Surrogate-model predictions

{"compound": "antiferrodistortive strontium titanium trioxide", "system": "Sc_Sr–W_Sr pair", "method": "estimated HSE06", "binding energy (positive if they attract) (Fermi level at mid-gap) [eV]": 0.16}
{"compound": "ordered Hf0.5Zr0.5O2", "space_group": "Pc, No. 7", "system": "Be_Zr–La_Zr pair, chemically ordered alloy", "method": "ML-predicted HSE06", "binding energy (positive if they attract) (Fermi level at the conduction band's bottom) [eV]": 0.22}